formula & space group & system & method & remark & result \\
\hline
MgAu2In & Pm & - & ML-r2SCAN & - & formation energy -0.38 eV/atom \\
Y₂Si₂O₇(110) [C2/m] on LaCuO₂(01-12) [R-3m] & - & - & ML-r2SCAN+rVV10 with HSE06 band edges & - & ΔEv (Y₂Si₂O₇ relative to LaCuO₂) -1.80 eV \\
KTi₄Br₁₁ & No. 1 & - & ML-r2SCAN+U & - & effective hole mass 8.4 m0 \\
PtSn deposited on ZnO(000-1) & - & - & ML-r2SCAN with HSE06 band edges & this method failed a lab check & barrier height ΦBn 0.37 eV \\
NdAlSb₂ & No. 122 & - & ML-r2SCAN & - & formation energy -0.69 eV/atom \\
amorphous La24Ga24Se52 & - & - & ML-r2SCAN+rVV10 & a learned potential made the glass & Young's modulus of elasticity 44.2 GPa \\
La₂Mn₂O₃S₂ & No. 139 & - & ML-r2SCAN and PBEsol+U & - & high-frequency dielectric constant 6.54 \\
Im-3 IrP3(110) on Pm-3m PbTiO3(100), fit 2 & - & - & ML-r2SCAN+rVV10 with HSE06 band edges & - & ΔEv (IrP₃ relative to PbTiO₃) 2.57 eV \\
junction between β-(AlₓGa₁₋ₓ)₂O₃ (x = 0.125) and β-Ga₂O₃, (001) orientation, at the in-plane lattice constant of β-Al₀.₇₅In₀.₂₅GaO₃ & - & - & an ML model of a dielectric-dependent hybrid + SOC & this method failed a lab check & ΔEv (β-Al₀.₂₅Ga₁.₇₅O₃ relative to β-Ga₂O₃) 0.00 eV \\
SrYAgS₃(001) & No. 62 & - & ML-r2SCAN & - & E_vac − E_VBM 4.09 eV \\
RbScAl₆HgBi₁₀Cl₃₀ & No. 149 & - & ML-r2SCAN+rVV10 & - & CBM effective mass 2.8 m0 \\
amorphous arsenic-tellurium-sulfur (39 at.% As, 23 at.% Te and 38 at.% S) & - & - & ML-r2SCAN+D3 & a learned potential made the glass & formation energy 0.01 eV/atom \\
Li2NiP & F-43m & - & ML-r2SCAN+rVV10, quasi-harmonic to first order & - & mean linear thermal expansion coefficient at 300 K from r2SCAN 23.1 ×10⁻⁶ K⁻¹ \\
junction between InₓGa₁₋ₓAs (x = 0.1875) and In₀.₀₆₂₅Al₀.₆₈₇₅Ga₀.₂₅As₀.₅₆₂₅Sb₀.₄₃₇₅, (001) orientation, at the in-plane lattice constant of GaAs & - & - & ML-HSE06 + SOC & this method failed a lab check & ΔEv (In₀.₁₈₇₅Ga₀.₈₁₂₅As relative to In₀.₀₆₂₅Al₀.₆₈₇₅Ga₀.₂₅As₀.₅₆₂₅Sb₀.₄₃₇₅) -0.25 eV \\
Hg₂SeS & No. 152 & - & ML-HSE06 & - & high-frequency dielectric constant 7.87 \\
BaCu₁₄O₈ & No. 15 & - & ML-r2SCAN & - & estimated band gap 0.94 eV \\
MnZn₃GeRh₁₃ & No. 1 & - & ML-r2SCAN & - & estimated band gap 0.00 eV \\
crystalline Mo₃AlC₄ in contact with ZrO₂, with 4.5 interfacial O atoms per nm² & - & - & ML-r2SCAN & a learned potential made the glass; this method failed a lab check & eWF 4.02 eV \\
ZnGa₃As₄ & No. 121 & - & ML-r2SCAN+rVV10 & - & modulus of rigidity (G) 27.8 GPa \\
GaN covered by Y₀.₅Nd₀.₅O₁.₅N₀.₁₇ & - & - & ML-r2SCAN with hybrid band edges & a learned potential made the glass; this method failed a lab check; 4f levels left out & ΔEc (Y₀.₅Nd₀.₅O₁.₅N₀.₁₇ relative to GaN) 1.34 eV \\
MgF₂(100) [P4₂/mnm] on BaWO₄(001) [I4₁/a] & - & - & ML-r2SCAN+rVV10 with HSE06 band edges & - & ΔEv (MgF₂ relative to BaWO₄) -2.30 eV \\
In₄BrCl₃(110) & No. 31 & from the bulk band edges & ML-r2SCAN+rVV10 & - & E_vac − E_VBM 4.87 eV \\
LaYPtAg & Amm2 & - & ML-r2SCAN & - & plasma frequency 3.65 eV \\
monolayer InSe/Ir(100) interface & - & - & ML-r2SCAN+rVV10 & - & work per unit area to rigidly separate the interface 2.04 J m⁻² \\